Sn4Ag5CuCd4Cs8Ga2Se24 (P-4) by ML-r²SCAN => r2SCAN-calculated ε_inf 6.24
Co3PaO6 (P-1) by ML-r²SCAN => r2SCAN-calculated ε_inf 6.54
Sn8In2PbSrN14 (P3) by ML-r²SCAN => r2SCAN-calculated ε_inf 7.46
VCu3Se4 (I41cd) by ML-r²SCAN and r²SCAN+rVV10 => electronic dielectric constant 8.4
K2IrF6 (P-3m1) by ML-r²SCAN and HSE06 => electronic dielectric constant 2.27
Sn6Hf4Lu10O35 (P1) by ML-r²SCAN => electronic dielectric constant 4.12
Al8YLa7O24 (Pm-3m) by ML-HSE => electronic dielectric constant 4.14
IrNiCrF8 (R-3) by ML-HSE => electronic dielectric constant 2.88